Estimates for ideal, clean interfaces

At the ML-r2SCAN+rVV10 level, R-3 MgTiO3(01-12) on P-43m Cu3TaS4(110) shows a work of separation W_sep of 0.68 J/m2.

According to ML-r2SCAN+rVV10, hexagonal yttrium disilicide (11-20) covered by tetragonal CoPt(001) has a work of separation W_sep of 3.89 J/m2.

At the ML-r2SCAN+rVV10 level, cubic copper(110) covered by tetragonal cobalt distannide (101) shows a work of separation W_sep of 2.31 J/m2.

At the ML-r2SCAN+rVV10 level, C2/m Gd3BiO3(001) on Pnma SrZnO2(001) shows a work of separation W_sep of 1.28 J/m2.

At the ML-r2SCAN+rVV10 level, F-43m InSb(100) on F-43m CdTe(100) shows a work of separation W_sep of 0.71 J/m2.

According to ML-r2SCAN+rVV10, cubic cobalt monosilicide (111) covered by cubic palladium(111) has a work of separation W_sep of 4.02 J/m2.

According to ML-r2SCAN+rVV10, tetragonal thorium tetrachloride (100) covered by trigonal CaCd2P2(0001) has a work of separation W_sep of 0.24 J/m2.

According to ML-r2SCAN+rVV10, the Sn-terminated 211 MAX-structured titanium tin carbide (0001)/zirconium(0001) interface (remark: this method has passed no lab check, and failed one on pairs that react) has a work of separation W_sep of 3.42 J/m2.

At the ML-r2SCAN+rVV10 level, orthorhombic CsS(011) covered by monoclinic Ni3Sn4(100) (remark: this method failed a lab check: work of separation) shows a work of separation W_sep of 1.03 J/m2.

At the ML-r2SCAN+rVV10 level, Pm-3m ScPt3(111) on Cm ScAl3N4(010) [wurtzite (11-20)] (remark: this method failed a lab check: work of separation) shows a work of separation W_sep of 2.3 J/m2.

At the ML-r2SCAN+rVV10 level, monoclinic Ba3P14(010) covered by orthorhombic ScAlN2(010) [wurtzite (10-10)] shows a work of separation W_sep of 1.13 J/m2.

At the ML-r2SCAN+rVV10 level, Fm-3m ScB12(111) on Fd-3m LaRu2(111) shows a work of separation W_sep of 4.57 J/m2.

At the ML-r2SCAN+rVV10 level, P-62m TaN(10-10) on I4/mcm Nb5Ge3(110) shows a work of separation W_sep of 4.15 J/m2.

At the ML-r2SCAN+rVV10 level, monoclinic yttrium orthosilicate (11-1) covered by orthorhombic Ru5Si3(100) (remark: this method failed a lab check: work of separation) shows a work of separation W_sep of 1.75 J/m2.

At the ML-r2SCAN+rVV10 level, cubic barium fluoride (110) covered by hexagonal Ti2GaN(10-10) (remark: this method failed a lab check: work of separation) shows a work of separation W_sep of 0.8 J/m2.

According to ML-r2SCAN+rVV10, I4/m Zr5Te4(100) on Cc Cu2SiSe3(010) (remark: this method failed a lab check: work of separation) has a work of separation W_sep of 1.03 J/m2.